Surrogate-model predictions

Imm2 SrSi6N8(100)/I4/mmm Sr4As2O(001) junction by ML-estimated r²SCAN+rVV10 -> work of separation 2 J/m²
Pm-3m NbIr3(111) on Pm-3m Fe4N(111) by ML-estimated r²SCAN+rVV10 -> work of separation 5.61 J/m²
Pnma GdAlO3(100)/Fm-3m PbS(110) junction by ML-estimated r²SCAN+rVV10 -> work of separation 0.59 J/m²
Pm-3m YPd3(111)/R-3m Y2C(0001) junction by ML-estimated r²SCAN+rVV10 -> work of separation 2.92 J/m²
I-4 Zr3Te(100)/Fd-3m Si(110) junction by ML-estimated r²SCAN+rVV10 (remark: this method failed a lab check: work of separation) -> work of separation 3.14 J/m²
I41md NbAs(101) on Pnnm FeAs2(001) by ML-estimated r²SCAN+rVV10 (remark: this method failed a lab check: work of separation) -> work of separation 2.67 J/m²
Im-3m Mo(111)/Fm-3m Li2S(111) junction by ML-estimated r²SCAN+rVV10 (remark: this method failed a lab check: work of separation) -> work of separation 1.22 J/m²
P6_3/mmc VP(10-10)/Pm-3m TmMg(110) junction by ML-estimated r²SCAN+rVV10 -> work of separation 2.76 J/m²
P2/c InNbO4(010)/Pnma ScAlO3(100) junction by ML-estimated r²SCAN+rVV10 -> work of separation 1.45 J/m²
P6_3/mmc Nb2GaC(0001)/P6_3/mmc Zr2N2S(0001) junction by ML-estimated r²SCAN+rVV10 (remark: this method failed a lab check: work of separation) -> work of separation 3.63 J/m²
P6_3/mmc Nb4AlC3(0001)/Pnma Ru2Si(100) junction by ML-estimated r²SCAN+rVV10 -> work of separation 5.22 J/m²
P2_1/m HfSe3(001)/R-3m NaTmS2(10-14) junction by ML-estimated r²SCAN+rVV10 -> work of separation 0.39 J/m²